Sc2GeTe3Se (space group R3m), Ge vacancy, in the growth that favours it most | ML-r²SCAN+rVV10 with HSE06 band edges (remark: further charges may be stable) | defect formation energy at mid-gap -0.34 eV
BePd on Ga2AsP(001) | ML-r2SCAN meta-GGA | interfacial energy σ 0.97 J/m2
CuAu₂F₈ (space group C2/m) | ML-r²SCAN+rVV10 | conduction-band effective mass 2.62 m_e
tetragonal Si₃Ge (110) [diamond structure (100)] on a cubic ZnS (111)A substrate | ML-r²SCAN+rVV10 with HSE06 band edges | VBM of Si₃Ge relative to ZnS 1.74 eV
CeY₂UO₈ (space group Pmmm), (101) facet, from the bulk band edges | ML-r2SCAN meta-GGA | E_vac − E_VBM 6.52 eV
amorphous Sn₁₁.₇In₁₂.₁Ga₈.₁Zr₄.₈O₆₃.₃ | ML-r²SCAN with HSE06's shift (remark: a learned potential made the glass; this method failed a lab check) | estimated Tauc bandgap Eg 2.81 eV
Ba₃SrBr₈ (space group I4/mmm) | ML-HSE06 hybrid DFT | estimated band gap 5.50 eV
amorphous Te₂₀.₇Si₆.₇Zr₆O₆₆.₇ | ML-r²SCAN+rVV10 (remark: a learned potential made the glass) | Young modulus 54 GPa
keutschite (AgCu₂AsS₄), Fe_As defect, in the growth that favours it most | ML-r²SCAN with HSE06 band edges (remark: further charges may be stable) | defect formation energy at mid-gap 0.55 eV
orthorhombic GeSe (001) on an orthorhombic MgSiN₂ (100) substrate | ML-r²SCAN+rVV10 with HSE06 band edges | VBM of GeSe relative to MgSiN₂ 1.86 eV
amorphous Si12Ge5Te35Sn48 | ML-r²SCAN+rVV10 (remark: a learned potential made the glass) | density 5.54 g/cc
Mg₂TiIr₂ (space group I4/mmm) | ML-r2SCAN meta-GGA (remark: without LO-TO splitting) | highest-frequency Γ mode without LO–TO splitting 359 1/cm
La₁₂ZrIn₃ (space group P4/mmm), (112) facet | ML-DFT (PBEsol) | work function φ 3.13 eV
WIr3 on Si(001), with segregated In | ML-r²SCAN with HSE06 band edges (remark: this method failed a lab check) | n-type Schottky barrier height 0.61 eV
Ti₇GaMo₂N₄ (space group Cmcm), V_N× defect, N-rich | ML-r2SCAN meta-GGA | energy of formation 3.88 eV
amorphous Ti₂₂.₃Si₁₁O₆₆.₇ | ML-r²SCAN+rVV10 (remark: a learned potential made the glass) | formation energy E_f -3.16 eV atom⁻¹
Cu₂SiO₄ (space group P2/c), (101) facet | an ML model of the study of adsorption in HSE06 (starting from r²SCAN+rVV10's structures) | E_ads of CO (HSE06) -0.63 eV
BaSrTe₂O₈ (space group I4/mmm) | ML-r2SCAN meta-GGA | static k value 11.6
RhGeTe3 (space group R-3), interstitial H | ML-r²SCAN+rVV10 with HSE06 band edges (remark: further charges may be stable) | acceptor level (0/-1) above Ev 0.33 eV
MgGa2Te4 (space group P-42m) | ML-r²SCAN+rVV10 | shear modulus 17.5 GPa
Sr(AsF₆)F (space group P1̄) | ML-r2SCAN meta-GGA | conduction-band effective mass 0.97 m_e
Na₃Li₂SrNbNiAs₄ (space group Pm), (101) facet | ML-r²SCAN+rVV10 | surface energy per unit area 0.64 J/m2
Hf₂Si contact to H-terminated diamond (100) | ML-r2SCAN meta-GGA | interfacial energy σ 2.34 J/m2
CuWO₃ (space group Cmc2₁) | ML-r2SCAN meta-GGA (remark: without LO-TO splitting) | highest-frequency Γ mode without LO–TO splitting 848 1/cm